Estimates for ideal, clean interfaces

| Compound | Method | Work of separation [J/m²] |
|---|---|---|
| SmSI(0001) [R-3m] on top of Al2O3(01-12) [R-3c] | estimated r²SCAN+rVV10 | 0.28 |